Machine-learning estimates, not calculations

formula  theory  remark  work of separation [J/m²]
Y₂C(0001)/Sc₃InN(100)  ML-estimated r2SCAN+rVV10  -  2.04
Ta₄AlC₃(0001)/hexagonal CdSe(0001)A  ML-estimated r2SCAN+rVV10  this method failed a lab check: work of separation  2.71
PtTe₂(0001)/Pd(111)  ML-estimated r2SCAN+rVV10  -  2.1
CoSn₂(110)/ScPt(110)  ML-estimated r2SCAN+rVV10  -  2.26
Co₂AlSi₂(011̄1)/Pt(111)  ML-estimated r2SCAN+rVV10  -  4.07
Pmmn RuB2(110) on P21/c SrNb2O6(010)  ML-estimated r2SCAN+rVV10  this method failed a lab check: work of separation  1.74
TmTl(111)/OsP₂(010)  ML-estimated r2SCAN+rVV10  this method failed a lab check: work of separation  2.55
Ba₃SnO(100)/Rh₂P(100)  ML-estimated r2SCAN+rVV10  -  2.69
Zr₅Al₃C(101̄0)/ZnTe(100)  ML-estimated r2SCAN+rVV10  this method failed a lab check: work of separation  1.45
VTc(111)/Bi₂Ru₂O₇(111)  ML-estimated r2SCAN+rVV10  -  3.79
SrNbO₃(100)/PtSb(101̄0)  ML-estimated r2SCAN+rVV10  -  1.49
NbBO₄(100)/K₃Bi(101̄0)  ML-estimated r2SCAN+rVV10  -  0.69
I-42d MgSiAs2(110) on Pnma Sr2Sn(001)  ML-estimated r2SCAN+rVV10  -  1.06
Ag(110)/K₃P(0001)  ML-estimated r2SCAN+rVV10  this method failed a lab check: work of separation  0.66
Rh(111)/ZrSi(111)  ML-estimated r2SCAN+rVV10  this method has passed no lab check, and failed one on pairs that react  4.44
NiSi(011)/TmAu(100)  ML-estimated r2SCAN+rVV10  -  3.43
Li(110)/SiO₂(100) (P4₁2₁2)  ML-estimated r2SCAN+rVV10  this method failed a lab check: work of separation  3.05
Ti₂GaN(0001)/TiPtGe(110)  ML-estimated r2SCAN+rVV10  this method failed a lab check: work of separation  4.4
TiRe(100)/W₂C(111)  ML-estimated r2SCAN+rVV10  -  6.19
CaSe(100)/CaMg₂N₂(0001)  ML-estimated r2SCAN+rVV10  -  0.62
PtSe₂(0001)/monoclinic MoO₂(010)  ML-estimated r2SCAN+rVV10  -  0.31
ThNi₂(101̄0)/SrCuAs(112̄0)  ML-estimated r2SCAN+rVV10  this method failed a lab check: work of separation  2.46
Pm-3m ScAl3(111) on Fd-3m PrPt2(111)  ML-estimated r2SCAN+rVV10  -  3.47
KCuO₂(110)/cubic PbTiO₃(110)  ML-estimated r2SCAN+rVV10  -  0.68